Values estimated by a neural network for real and hypothetical materials:

Compound	Method	Remark	Result
In0.125Al0.375Ga0.5As0.5625P0.4375/AlAs on AlAs0.375P0.625(001)	ML-HSE06 + spin-orbit coupling	this method failed a lab check	valence band offset (In0.125Al0.375Ga0.5As0.5625P0.4375 relative to AlAs) 0.16 eV
InAs0.5625P0.4375–In0.6875Al0.3125As heterointerface, (001) orientation, at the in-plane lattice constant of InAs	ML-HSE06 + spin-orbit coupling	this method failed a lab check	valence band offset (InAs0.5625P0.4375 relative to In0.6875Al0.3125As) -0.04 eV
InAs0.5625P0.4375–Hg0.6875Mg0.3125S0.25Se0.75 heterointerface, (001) orientation, at the in-plane lattice constant of InP	ML-HSE06 + spin-orbit coupling	this method failed a lab check	valence band offset (InAs0.5625P0.4375 relative to Hg0.6875Mg0.3125S0.25Se0.75) 0.44 eV
In0.5Ga0.5As0.3125P0.6875/Si0.53125Ge0.46875 on In0.25Ga0.75As(001)	ML-HSE06 + spin-orbit coupling	this method failed a lab check	valence band offset (In0.5Ga0.5As0.3125P0.6875 relative to Si0.53125Ge0.46875) -0.48 eV
In0.25Al0.75As0.4375P0.5625/In0.3125Al0.6875As on AlAs0.4375P0.5625(001)	ML-HSE06 + spin-orbit coupling	this method failed a lab check	valence band offset (In0.25Al0.75As0.4375P0.5625 relative to In0.3125Al0.6875As) -0.43 eV
In0.375Ga0.625As0.5625Sb0.4375–In0.5625Al0.1875Ga0.25As heterointerface, (001) orientation, at the in-plane lattice constant of InP	ML-HSE06 + spin-orbit coupling	this method failed a lab check	valence band offset (In0.375Ga0.625As0.5625Sb0.4375 relative to In0.5625Al0.1875Ga0.25As) 0.58 eV
AlSb/In0.375Ga0.625As on InP(001)	ML-HSE06 + spin-orbit coupling	this method failed a lab check	valence band offset (AlSb relative to In0.375Ga0.625As) 0.38 eV
In0.3125Ga0.6875P–In0.3125Al0.6875As0.4375P0.5625 heterointerface, (001) orientation, at the in-plane lattice constant of GaAs	ML-HSE06 + spin-orbit coupling	this method failed a lab check	valence band offset (In0.3125Ga0.6875P relative to In0.3125Al0.6875As0.4375P0.5625) 0.17 eV
InAs0.8125Sb0.1875/In0.3125Al0.6875Sb on InAs(001)	ML-HSE06 + spin-orbit coupling	this method failed a lab check	valence band offset (InAs0.8125Sb0.1875 relative to In0.3125Al0.6875Sb) -0.23 eV
In0.6875Al0.3125As0.75Sb0.25–In0.8125Al0.1875As0.75P0.25 heterointerface, (001) orientation, at the in-plane lattice constant of InAs	ML-HSE06 + spin-orbit coupling	this method failed a lab check	valence band offset (In0.6875Al0.3125As0.75Sb0.25 relative to In0.8125Al0.1875As0.75P0.25) 0.20 eV
InAs–In0.625Al0.25Ga0.125As0.8125P0.1875 heterointerface, (001) orientation, at the in-plane lattice constant of InP	ML-HSE06 + spin-orbit coupling	this method failed a lab check	valence band offset (InAs relative to In0.625Al0.25Ga0.125As0.8125P0.1875) 0.33 eV
Si0.71875Ge0.28125/Si0.4375Ge0.5625 on Si(001)	ML-HSE06 + spin-orbit coupling	this method failed a lab check	valence band offset (Si0.71875Ge0.28125 relative to Si0.4375Ge0.5625) -0.30 eV